SmAlZn3Si2Ni in Cmcm; ML-r²SCAN; phonon-limited resistivity at 300 K 20.3 μΩ cm